Predictions of a model fitted to DFT for known or invented materials (not simulated directly)

ML-DD-r²SCANH with spin-orbit coupling predicts that Sc₂MoS₆ in P4₂/mnm, No. 136 has an excess of the least direct gap over the band gap by DD-r2SCANH of 0.030 eV.